Rough figures, taken from calculations and perturbed at random

* 4H-SiC, Al-on-Si substitution with the Si monovacancy as its nearest neighbour: approximate HSE06 (remark: Al_Si–v_Si(-4) may not be converged; Al_Si–v_Si can rearrange into a lower defect) energy of the -3/-4 transition below the conduction band bottom 0.24 eV